Machine-learning estimates, not calculations

Formula & Method & Ideal work of separation [J/m^2] \\
\hline
cubic CeO$_2$(110) with a rhombohedral LaAlO$_3$(01$\bar{1}$2) overlayer & ML-r²SCAN+rVV10 & 1.3 \\